| crystal | space group | case | theory | remark | result |
|---|---|---|---|---|---|
| amorphous Si0.45Al0.38La0.17O1.725 | - | - | an ML model of a learned potential | - | mass density 3.22 g cm⁻³ |
| HfLaAsP | P63mc | - | ML-r²SCAN | - | bulk modulus K 102 GPa |
| Zr2Pt9Al | P4/mmm | Zr_Pt–Pt_Zr double antisite, charge: 0 | ML-r²SCAN | - | total energy change on exchanging the positions of two nearby atoms 2.52 eV |
| I4122 CdAs2(100) on Pm-3m ZrRh3(100), fit 2 | - | - | ML-r2SCAN+rVV10 | this method failed a lab check | work of separation 3.02 J m⁻² |
| Hf2Fe | P-3m1 | - | ML-r²SCAN | - | E_form 0.03 eV atom⁻¹ |
| amorphous B48Fe49Nb3 | - | - | ML-r²SCAN | a learned potential made the glass | formation energy per atom (E_form) -0.04 eV atom⁻¹ |
| SiO2 covered by YFe | - | - | ML-r²SCAN | a learned potential made the glass; this method failed a lab check | effective metal work function 3.15 eV |
| Ba2Zr3Se8 | C2/m | interstitial Zr | ML-HSE06 | further charges may be stable | (1+/0) thermodynamic transition level above the valence band edge 1.73 eV |